A fitted model's guesses (not calculations):

With ML-r2SCAN+rVV10, we obtain for hexagonal ZrNi3 (10-10) grown on fcc Cu (100), fit 3 (remark: this method failed a lab check) a work of separation per unit area of 3.8 J/m2.
Calculations on a (001) slab of Zr4MoIn4 (I4/m) with ML-DFT (r2SCAN) yield an O adsorption energy (r2SCAN) of -2.1 eV.
With ML-DFT (r2SCAN), we obtain for an isolated Ru solute atom in molybdenum (Mo) (Im-3m) a heat of solution ΔH_sol from the pure element of 0.6 eV.
With ML-DFT (r2SCAN), we obtain for the Cu(P) alloy at 650 K a ΔG_seg at grain boundaries of -0.9 eV.